crystal & symmetry & functional & formation energy per atom [eV/atom] \\
\hline
tetragonal Ca$_6$ZnAl & P4/mmm, No. 123 & ML-r2SCAN & -0.09 \\